Machine-learning estimates, not calculations

We ran surrogate r²SCAN+rVV10 on the cubic LaRh2(111)/hexagonal Ru(10-11) interface and found that its work of separation per unit area is 3.7 J/m².